# Surrogate-model predictions for possibly hypothetical materials (not first-principles results)

[ML-DFT-r2SCAN] MoFe42Hg13S2 (I4mm): predicted bandgap = 0.00 eV
[ML-DFT-r2SCAN] LaCuAl2Sn (I4mm): predicted bandgap = 0.00 eV
[ML-DFT-r2SCAN] Co3AlSi3 (I4mm): predicted bandgap = 0.00 eV
[ML-DFT-r2SCAN] RbSrNi4As4 (P4/mmm): predicted bandgap = 0.00 eV